Estimates, from a fitted model

compound | ML-estimated band gap [electron volts]
Ag2Ba0.94Sr0.06GeS4: 2.00
InHgRhO4 (Imma): 1.70
Ba2ZnSe5: 1.91
Ga2Hg0.92Zn0.08Se4: 1.93
Rb3MnBiCl8: 3.06
Tl3.6Cs0.4PbI6: 2.28
Na10Zn4Ge4S17: 3.17
Na2Mn0.4Cd0.6Ge2S6: 2.56
Sr2Co0.94Mg0.06WO6: 2.42
MnTi2O2(SbO4)2: 2.34
Fe0.98K0.02O: 1.41
Dy2Ba3As4S16: 2.49
K3Tb3As2S18: 2.42
Na3Cd2O4: 2.60
ZnAl0.5Ga1.5O4: 4.91
Rb2.91Cs0.09As11: 1.41
KNd2TlIn6S14: 1.79
TlCoSe3 (No. 62): 0.72
Ca0.95Ba0.05SnGeO5: 4.42
Y0.1La7.9Sb2S15: 2.18
SbS0.2O0.8Br: 2.54
Mg2AgPS4 (No. 121): 3.07
In5Cu2AsH4SBr: 1.33
Sr10Ge16(B2O17)3: 5.27
Fe2In0.05Si0.95Se4: 0.79
Cd0.74Hg0.26Se: 0.94
RbAlZn2Br2O3: 5.74
Rb4Ta2S11: 2.45
AgCu3TiSe4: 1.31
Na3EuAl2O6: 3.32
BaSr0.04Ca0.96Ag2As2 (No. 164): 0.70
Rb0.85Tl0.15Ta3Te2O12: 3.87